Estimates for ideal, clean interfaces

ML-r2SCAN+rVV10 predicts that P42/mnm NiF2(110) on Fd-3m Ag2MoO4(110) has a work of separation of 0.7 J/m².
ML-r2SCAN+rVV10 predicts that Im-3m V(110) on Pbcn Rh2O3(001) (remark: this method failed a lab check: work of separation) has a work of separation of 6 J/m².
ML-r2SCAN+rVV10 gives the Ca(001)/NbO(110) (niobium monoxide type) interface (remark: this method has passed no lab check, and failed one on pairs that react) a work of separation of 2 J/m².
ML-r2SCAN+rVV10 gives P4/mcc TaTe4(100) on P63/mmc Hf(0001) a work of separation of 2 J/m².